Estimates, from a fitted model

For each compound: ML-estimated band gap energy [electron-volts]; ML-estimated mean atomic volume [Å³]
EuCdSi0.3Ge0.7S4: 2.53 24
SnTe$_{3}$Zr: 0.32 31
AlB$_{2}$CuS$_{6}$: 2.49 18.0
F$_{2}$Se$_{5}$Zn$_{6}$: 2.51 20
GeLaRbS$_{4}$: 3.44 27
Ga$_{2}$HgTe$_{4}$: 1.30 31
AlAgSe2Br12: 2.22 33
AgBaS$_{3}$Sc: 2.24 22